Formula & Symmetry & System & Functional & Remark & Result \\
\hline
Cr4Zn2CN & P-3m1 & - & ML-DFT (r2SCAN) & - & shear elastic modulus 103 GPa \\
Fm-3m SrO(100) on P-31m PbSb2O6(10-11) & - & - & ML-r2SCAN+rVV10 with HSE06 band edges & - & valence-band offset (film minus the substrate) 0.22 eV \\
monolayer PtTe2 on VS2 & - & - & ML-r2SCAN+rVV10 & - & energy per unit area to separate the interface into unrelaxed slabs 0.34 J/m² \\
interface of LaGaO3 with YInO3 on a (001) AgTa0.25Nb0.75O3 substrate & - & - & an ML model of a dielectric-dependent hybrid + SOC & this method failed a lab check & conduction-band offset (second layer minus the first layer) -0.62 eV \\
Zn2Ge2As3P & C2 & Ga on the Ge site (Ga_Ge) & ML-r2SCAN+rVV10 with HSE06 band edges & further charges may be stable & E(+/0) - E_VBM 0.01 eV \\
Cu20Ag6As12S31 & P4_122 & - & ML-DFT (r2SCAN) & - & static ε_r 13.5 \\
CaPb2IrO6 & P21/c & (100) surface & ML-DFT (r2SCAN) & - & surface energy 0.65 J/m² \\
Li4CdZnS4(101) surface & P-42m & from the bulk band edges & ML-hybrid DFT (HSE06) & - & VBM depth below vacuum 5.97 eV \\
Ra2ZnBiAs & P2_1/m & T/K = 300 & ML-r2SCAN+rVV10 & - & lattice thermal conductivity without isotope scattering 1.15 W/(m K) \\
Ta3SI4Br3 & P3m1 & - & ML-r2SCAN+rVV10 & - & m_e* 2.00 m₀ \\
CsThSnP3 & R-3 & Nb on the Th site (Nb_Th), defect formation energy minimized over growth conditions & ML-r2SCAN with HSE06 band edges & further charges may be stable & formation energy ΔE_f with the Fermi level at the center of the bandgap 1.61 eV \\
BiTiO3 & Cc & (11-1) surface & ML-DFT (r2SCAN) & - & work function φ 3.77 eV \\
PtCoO2(0001) deposited on Xe(110) & - & - & ML-r2SCAN+rVV10 & this method failed a lab check & interfacial work of separation 0.41 J/m² \\
AuOsBr6 & Amm2 & - & ML-r2SCAN+rVV10 & - & hole mass 2.05 m₀ \\
SrBiTiN & P4/nmm & - & ML-DFT (r2SCAN) & - & bulk modulus 52 GPa \\
interface between Pt3Ga and H-terminated diamond(110) & - & - & ML-DFT (r2SCAN) & - & specific interfacial energy 0.48 J/m² \\
ScSiTe3 & R-3 & (0001) surface & ML-r2SCAN+rVV10 & - & VBM depth below vacuum 5.76 eV \\
Y3Si5 on GaN(10-10) & - & - & ML-r2SCAN with HSE06 band edges & this method failed a lab check & Φ_Bn 0.70 eV \\
Mg3MnTe4 & Pmn21 & (010) surface & ML-DFT (r2SCAN) & - & VBM depth below vacuum 5.91 eV \\
Re(0001)/1L-GeS & - & - & ML-r2SCAN+rVV10 with HSE06 band edges & this method failed a lab check & Φ_Bn 0.96 eV \\
Ca2AsPO7(021) surface & Cm & - & ML-DFT (r2SCAN) & - & VBM depth below vacuum 6.63 eV \\
HgZr4N3 & P63/mmc & (0001) surface & ML-DFT (r2SCAN) & - & work function φ 4.14 eV \\
interface of In0.3125Ga0.6875As with Ge on a (001) GaAs substrate & - & - & ML-HSE06 + SOC & this method failed a lab check & valence-band offset (first layer minus the second layer) -0.41 eV \\
Ni3IrB8 & P2/m & - & ML-DFT (r2SCAN) & - & shear elastic modulus 127 GPa \\
K4Sr3Br10 & I4/mmm & - & ML-r2SCAN+rVV10 & - & hole mass 4.4 m₀ \\
Zr2N2Se & P-3m1 & - & ML-DFT (r2SCAN) & - & static ε_r 23.0 \\
amorphous Ge–Sc–O–N (32.5 at.% Ge, 5.3 at.% Sc, 40.4 at.% O and 21.8 at.% N) & - & - & ML-DFT (r2SCAN) & a learned potential made the glass & predicted bandgap with tail states 2.70 eV \\
YAsP4 & P2_1/m & - & ML-G0W0 with spin-orbit coupling & - & predicted E_gap 0.87 eV \\
RbSc3O5 & Cmcm & - & ML-hybrid DFT (HSE06) & - & predicted E_gap 5.18 eV \\
ZnCaNd2Al2O8 & P2_1 & - & ML-r2SCAN, over all directions & - & m_e* 0.62 m₀ \\
CaNbS3 & P63/mmc & (21-30) surface & ML-DFT (r2SCAN) & - & work function φ 4.67 eV \\
(V,U)O_x-inserted amorphous SiO2/HfO2 (inserted cations: 75% V, 25% U) & - & - & ML-DFT (r2SCAN) & a learned potential made the glass; this method failed a lab check; the HfO2 is largely crystalline & V_t shift -0.241 V \\